Neural-network predictions for materials that may not exist (not simulated directly):

compound & symmetry & case & functional & result \\
\hline
MnAl$_{6}$V$_{6}$Ru$_{6}$W$_{5}$ & No. 65 & - & ML-r2SCAN & C11 400 GPa \\
Ta4Zn3C3O2 & P3m1 & - & ML-r2SCAN & C44 58.0 GPa \\
Ba$_{4}$Sr$_{2}$Ag$_{3}$Bi$_{3}$O$_{18}$ & No. 14 & at 300 K & ML-r2SCAN & phonon thermal diffusivity 0.56 mm²/s \\
Mo$_{2}$Se$_{3}$S$_{4}$ & No. 5 & - & ML-r²SCAN+rVV10 shifted to the HSE06 gap & n$_{c}$(589 nm) 3.19 \\